Estimated by a model fitted to DFT

ML-predicted DFT-HSE06 gives the C–As complex (C_Hf–As_O) in baddeleyite-type HfO₂ (remark: shallow levels aren't counted) a (3-/5-) transition level above the valence band of 5.45 eV.